compound, space group, functional, Δn(λ → ∞)
La4 Te7 V1, "P-3m1, #164", ML-r2SCAN+rVV10 shifted to the HSE06 gap, 0.067
KMnAsSe3, P21/m, ML-r2SCAN+rVV10 shifted to the HSE06 gap, 0.51
Cs1 Ga2 H8 K1, "R-3, #148", ML-r2SCAN shifted to the HSE06 gap, 0.0040
Cd2 Li1 Na1 P2, "P4mm, #99", ML-r2SCAN+rVV10 shifted to the HSE06 gap, 0.110